Surrogate-model predictions for materials that may not exist (not calculations)

We ran ML-r2SCAN meta-GGA on monoclinic Cu2Ag2TeF10 [C2/m] and found that its vibrational free energy (600 K) is -135 meV/atom.
We ran ML-r2SCAN+rVV10 on orthorhombic copper(II) fluoride [Pbcn] and found that its vibrational free energy (600 K) is -89 meV/atom.